ML estimates for real and hypothetical materials

[ML-r²SCAN+rVV10] (0 1 0) C12H8N6 surface in P21/c: ionization energy = 6.0 eV
[ML-r²SCAN, quasi-harmonic to first order] Ra3NaCo2O7 in P63mc: mean linear thermal expansion at 300 K by r2SCAN = 16 10⁻⁶/K
[ML-DFT-PBEsol] LiNi2H3 in I4/mmm: phonon-limited resistivity at 300 K = 6 μΩ cm
[ML-DFT-r2SCAN] (1 0 0) CuCdMg4 surface in P4/mcc: work function = 3.7 eV
[ML-DFT-HSE06] RbGdCdTe3 in Cmcm: electronic permittivity = 6.1
[ML-DFT-r2SCAN] melt-quenched amorphous tungsten-nickel-boron-tellurium (40 at.% W, 39 at.% Ni, 11 at.% B and 10 at.% Te) (remark: a learned potential made the glass; the modulus is about 15% above a fully relaxed glass's): Young's modulus = 141 GPa
[ML-DFT-r2SCAN] ordered In0.5Al0.5Cl3 in C2, calculated at 300 K: isotopically pure lattice thermal conductivity = 2.3 W/(m K)
[ML-r²SCAN+rVV10] 1L-MoSe2/ZrSiS: unrelaxed work of separation = 0.3 J/m²
[ML-DFT-r2SCAN] Pr6Zn18Sn9Pb7C2 in R3, paired Sn-on-Zn and Zn-on-Sn antisites, charge: 0: energy to exchange two nearby atoms = 0.4 eV
[ML-DFT-r2SCAN] Bi2Mo3O12 in P-4: static permittivity = 30
[ML-GW (G0W0@r²SCAN)] LiFeSeS in I212121: predicted band gap = 1.9 eV
[ML-HSE06 + SOC] Ga0.5In0.5P/MgTe0.25Se0.75 heterojunction, coherently strained to (001)-oriented InP (remark: this method failed a lab check): hole barrier from the first layer into the second = 0.8 eV
[ML-DFT-r2SCAN] melt-quenched amorphous Mg22.1Ta16O62 (remark: a learned potential made the glass): static dielectric constant = 15
[ML-r²SCAN+rVV10 with HSE06 band edges] 1L-PtTe2/PdBi2 (remark: this method failed a lab check): electron barrier = 0.5 eV
[ML-r²SCAN+rVV10 with HSE06 band edges] CuZnPS4 in I-4, N replacing S (N_{S}) (remark: further charges may be stable): transition level above valence band (0/-1) = 0.9 eV
[ML-r²SCAN with HSE06 band edges] Na2HgO2 in I4/mmm, Ta replacing Hg (Ta_{Hg}), under the most favorable growth conditions for the defect (remark: further charges may be stable): formation energy with Fermi level in mid gap = 4.6 eV
[ML-r²SCAN+rVV10] monolayer HfS2 on As(01-12): unrelaxed work of separation = 0.3 J/m²
[ML-r²SCAN+rVV10] K2PdCl4(001) with a CsPbF3(110) overlayer (remark: this method failed a lab check): work of separation = 0.3 J/m²
[ML-HSE06+D3] BaBiO2Br in I41/amd: predicted band gap = 3.8 eV
[ML-r²SCAN+rVV10] bilayer ReLi2Cl6 (remark: this method failed a lab check): work of separation = 0.22 J/m²
[ML-DFT-r2SCAN] BaBe2C16 in C2/m: bulk modulus = 123 GPa
[ML-DFT-HSE06] ZnGa2ZrN4 in I-42m, (001) surface, from the bulk band edges: ionization energy = 5.6 eV
[ML-r²SCAN+rVV10] monolayer WS2 on Sc(0001): unrelaxed work of separation = 2.0 J/m²
[ML-r²SCAN+rVV10 with HSE06 band edges] P2O5(100)/TeO2(100) stack: valence offset (film less substrate) = -4.6 eV